Machine-learning estimates, not calculations

crystal, symmetry, case, theory, remark, result
rock-salt MgO, -, one Zr atom in place of a host Mg atom paired with the Cu_i defect at nearest-neighbour distance, ML-HSE06, -, binding energy of the complex formed via Zr_Mg(+2) + Cu_i(+2) → Zr_Mg–Cu_i(+4) -1.49 eV
BAs, -, "interstitial O atoms [-2], zinc-blende", ML-predicted r2SCAN, -, migration energy 1.88 eV
YF3, Pnma, "+2 state of the interstitial Cr atom, orthorhombic", ML-estimated HSE06, -, diffusion barrier 1.57 eV
cubic BN, -, C on N's site next to Mg on B's site, ML-estimated HSE06, shallow levels aren't counted, E(+3/+2) − E_VBM 0.1 eV
Y2O3, Ia-3, "0 state of Cu on interstitial sites, bixbyite", ML-predicted HSE06, -, hopping barrier for long-range diffusion 0.74 eV
alpha-Al2O3, R-3c, first-neighbour pair formed by the O vacancy and the B_Al substitutional defect, surrogate HSE06, shallow levels aren't counted, energy of the -1/-2 transition below the conduction band bottom 1.08 eV
β-Si3N4, -, B_Si-Zn_Si pair, ML-estimated HSE06, -, stabilization energy of the pair in B_Si(0) + Zn_Si(0) + h⁺ → B_Si–Zn_Si(+1) 0.73 eV
hexagonal La2O3, P-3m1, C_La-Te_O complex, surrogate HSE06, -, binding energy with the Fermi level at the conduction band's bottom 1.9 eV
rutile TiO2, -, diffusing Mo interstitials carrying total charge +6, ML-predicted HSE06, -, rate-limiting migration barrier 1.26 eV
rutile GeO2, P42/mnm, nearest-neighbor pair of interstitial copper and scandium on the germanium site, estimated HSE06, -, complex binding energy for total charge +1 1.19 eV
GaAs, -, "S on the As site paired with a As vacancy, q = -1, zinc-blende", ML-estimated HSE06, -, migration barrier 2.66 eV
zinc-blende GaSb, -, interstitial F atom adjacent to substitutional Si on the Sb site, surrogate HSE06, shallow levels aren't counted, transition level above valence band (0/-2) 0.5 eV